Surrogate-model predictions

We ran ML-estimated hybrid DFT (HSE06) on an O–Be defect pair (O$_{\mathrm{i}}$–Be$_{\mathrm{i}}$) in quartz (SiO$_{2}$) (space group P3$_{2}$21) and found that its binding energy (positive if they attract) (Be_i(+2) + O_i(0) → Be_i–O_i(+2)) is 0.62 eV.

When a Na–Sc defect pair (Na$_{\mathrm{i}}$–Sc$_{\mathrm{Hf}}$) in baddeleyite-type HfO$_{2}$ is calculated with ML-hybrid DFT (HSE06), the binding energy (positive if they attract) (between neutral defects) is 5.48 eV.

We ran estimated hybrid DFT (HSE06) on a Pd–Ca defect pair (Pd$_{\mathrm{Si}}$–Ca$_{\mathrm{Si}}$) in diamond cubic Si and found that its binding energy (positive if they attract) (between neutral defects) is 1.87 eV.

We ran surrogate hybrid DFT (HSE06) on an Y–C defect pair (Y$_{\mathrm{Ge}}$–C$_{\mathrm{O}}$) in rutile GeO$_{2}$ (space group P4$_{2}$/mnm) and found that its binding energy (positive if they attract) (C_O(+6) + Y_Ge(-1) → C_O–Y_Ge(+5)) is 3.69 eV.